a-Al2O3 with a Mo3Al overlayer by ML-DFT-r2SCAN (remark: a learned potential made the glass; this method failed a lab check) → effective work function (EWF) 3.88 eV
barium magnesium sulfide Ba5MgS6 (C2/m) by ML-r2SCAN+rVV10 (remark: without LO-TO splitting) → highest Γ-point phonon frequency 262 cm⁻¹
a-Al0.7Si0.19B0.11OxNy (N/(N+O) = 0.15) by ML-r2SCAN+rVV10 (remark: a learned potential made the glass) → mass per unit volume 2.91 g/cm3
potassium copper hafnium selenide KCuHf2Se5 (Cmcm), potassium diffusion via vacancies, ion charge: 3, path: the easiest by ML-HSE06 on a learned potential's paths → migration barrier Em 0.93 eV
cesium calcium fluoride Cs2CaF4 (I4/mmm), (107) surface by ML-DFT-r2SCAN → E_vac − E_VBM 6.56 eV
Mn3OF5 (Cmmm) by ML-DFT-r2SCAN → effective mass of electrons 2.44 m_e
CuSnBiTe (R3m) by ML-DFT-r2SCAN → electron-phonon resistivity at 300 K 56 micro-ohm cm
silver tin selenide Ag2SnSe3 (Cc), neutral silver vacancy defect (VAg), Ag-rich by ML-DFT-r2SCAN → E_form 0.54 eV